Surrogate-model predictions

ML-HSE06 gives the Mn interstitial immediately neighbouring Ga on the Zr sublattice in monoclinic ZrO2 (remark: shallow levels aren't counted) a 0/-1 ionization level above the VBM of 3.9 eV.
ML-r2SCAN gives W migration by the vacancy mechanism in SiC (P63mc) (4H, on Si's site, paired with a vacancy of Si, charge +3) a migration barrier of 4.86 eV.
ML-HSE06 predicts that the Ti interstitial [+1] in ZnS (zinc-blende) has a migration energy of 1.33 eV.
ML-estimated HSE06 predicts that the W_Ga substitutional defect and substitutional Ta on the Ga site side by side in beta-Ga2O3 (C2/m) (remark: shallow levels aren't counted) has a transition level below conduction band (+1/0) of 0.3 eV.
ML-predicted HSE06 predicts that substitutional Y on the Hf site directly beside Mo substituting for Si in hafnon, HfSiO4 (remark: shallow levels aren't counted) has a transition level above valence band (+1/0) of 3.37 eV.
ML-predicted HSE06 predicts that the nearest-neighbour configuration of Sc substituting for Hf and a single Si atom replacing O in monoclinic HfO2 (P21/c) has a binding energy (positive if they attract) (Fermi level at mid-gap) of 1.35 eV.
estimated HSE06 predicts that the Re_Al-Zn_Al complex in wurtzite AlN has a binding energy (positive if they attract) (Re_Al(0) + Zn_Al(-1) → Re_Al–Zn_Al(-1)) of 0.16 eV.
ML-predicted HSE06 gives C on N's site next to Ta on Si's site in orthorhombic Si2N2O a binding energy with pair and constituents neutral of 3 eV.
ML-estimated r2SCAN predicts that Ti_int carrying total charge +1 in zinc-blende ZnSe has a migration enthalpy of 1.01 eV.
ML-HSE06 gives the La_W substitutional defect and Ca at a site normally held by W on neighbouring sites in 2H-WS2 (P63/mmc) a binding energy (positive if they attract) (between neutral defects) of 1.52 eV.
ML-estimated HSE06 gives an extra, interstitial O atom beside an extra, interstitial C atom in wurtzite ZnO a complex binding energy for total charge +1 of 0.92 eV.
estimated HSE06 gives the F_O-Ni_i complex in rock-salt MgO (remark: shallow levels aren't counted) a E(0/-1) − E_VBM of 6.43 eV.
ML-predicted HSE06 predicts that the C_N-Cr_i pair in wurtzite GaN (remark: shallow levels aren't counted) has a +1/0 ionization level above the VBM of 2.44 eV.
surrogate HSE06 gives Ta on Si's site next to interstitial N in β-Si3N4 a fixed-charge binding energy (q = -3) of 1.58 eV.
ML-HSE06 predicts that interstitial C in the first coordination shell of the Si-on-O substitution in A-type La2O3 (remark: shallow levels aren't counted) has a ε(0/-2) above the valence band maximum of 3.85 eV.
ML-estimated HSE06 predicts that a nearest-neighbor pair of N on the Ge site and a F atom occupying a Ge site in germanium (remark: shallow levels aren't counted) has a thermodynamic +2/+1 level above the valence band of 0.24 eV.